Task: estimate the ML-r2SCAN+rVV10 result for C$_{4}$H$_{14}$I$_{4}$HgAs$_{2}$ [P2$_{1}$/c].
Answer: estimated dE_g/d ln V 0.7 eV

Task: estimate the ML-r2SCAN result for KNa2YGe6O15 [Imma].
Answer: estimated dE_g/d ln V -5.0 eV